Estimates, from a fitted model

# ML-estimated band gap [eV]
SrCdSnS4: 2.6
Zn(BrO3)2: 4.9
Ag12As4O13: 2.5
KBaCl3 (space group P4/mbm, tetragonal): 7.5
Ca3Sc2Cu2S2O5: 3.2
LiSb0.3As0.7F6: 6.9
La4Cd(SbS5)2: 1.9
AgMg2GaTe4: 1.9